These calculated values have been blurred a little, so none is exact.

Q: What is the approximate r2SCAN ΔE_seg (bulk Si → interface) for S in place of Ge or Si at the interface of Ge on Si(001) (1.69×10¹⁴ per cm²)? A: about 0.0 eV.
Next is a La_Ca-Fᵢ pair in alpha-CaF₂ (remark: the host may rearrange around La_Ca–F_i(-1)), where approximate HSE06 puts the trap depth Ec − Et (0/-1) at about 0.41 eV.
Approximate HSE06 + spin-orbit coupling conduction-band offset (Cd₀.₁₂₅Mg₀.₈₇₅Te minus InSb) for the junction between InSb and CdₓMg₁₋ₓTe (x = 0.125) on a (110) InSb substrate (remark: this method failed a lab check: barrier for electrons): 1.2 eV.
Applied to a La_Hf-N_O pair in hafnon (HfSiO₄) (remark: the host may rearrange around La_Hf–N_O(+3)), approximate PBE0 gives the binding energy of the complex (La_Hf′ + N_O•••• -> (La_Hf–N_O)•••, positive means attraction) as about 1.72 eV.
If approximate r2SCAN is used for Mn incorporated on Ga or In sites at the In₀.₂₅Ga₀.₇₅N/GaN(0001) heterojunction interface (2.85×10¹⁴ atoms/cm²) (remark: a nearly equal site gives another shift), the resulting dopant energy on the Ga lattice site in the second In₀.₂₅Ga₀.₇₅N atomic layer from the interface, relative to the primary interface site is about 0.0 eV.
In the approximate r²SCAN+rVV10 with HSE06 band edges description of a MoTeSe/HfSe₂ van der Waals heterostructure (remark: this method failed a lab check: barrier for holes), the valence-band offset (HfSe₂ minus MoTeSe) is about -0.2 eV.
Approximate r²SCAN+rVV10 with HSE06 band edges valence-band offset (ZnO minus YScO₃) for hexagonal ZnO(101̄0) grown on orthorhombic perovskite YScO₃(110): about 1.29 eV.
Method: approximate PBE0; property: binding energy of the complex (Sr_Hf′′ + Ta_Hf× -> (Sr_Hf–Ta_Hf)′′, positive means attraction); structure: a Sr_Hf-Ta_Hf pair in baddeleyite-type HfO₂; value: about -0.10 eV.
Modelling W hopping between interstitial positions in rutile GeO₂ (charge state +6) (remark: r2SCAN's barrier changed by -0.87 eV from the smaller supercell to the larger, so it may not be converged in the cell's size; In r2SCAN a form with the displaced host atom further from the guest, or the host further rearranged, lies up to 0.9 eV below the lowest compact form) with approximate r2SCAN, one finds that the migration energy along [0 0 1] is 2.24 eV.
Applied to a Ba_Hf-Ba_Hf pair in monoclinic HfO₂ (P2₁/c) (remark: Ba_Hf–Ba_Hf(-2) has rearranged away from the named sites), approximate HSE06 gives the metastable trap depth Ec − Et (-1/-2) as about 4.01 eV.
The value we adopt for the approximate HSE06 trap level Et − Ev (+1/-2) of a C_O-Hf_Zr pair in m-ZrO₂ is 2.67 eV.
